Machine-learning estimates for real and hypothetical materials (not first-principles results)

KRbSe3Si (C2/m, no. 12) by ML-r2SCAN+rVV10, averaged at 300 K → average hole effective mass 2.1 m0
Rb16Ca7CdF32 (C2/m) by ML-r2SCAN+rVV10 → hole effective mass mp* 26 m0
AgF6K2V (P-1, no. 2) by ML-r2SCAN+U+rVV10 → hole effective mass mp* 14 m0
F4K2Sn (Cmcm, no. 63) by ML-r2SCAN meta-GGA → hole effective mass mp* 1.6 m0